Machine-learning estimates, not calculations

- monoclinic HfO2 (P21/c), Al_Hf-V_Hf complex: estimated HSE06 (remark: shallow levels aren't counted) ε(-1/-3) above the valence band maximum 2.05 eV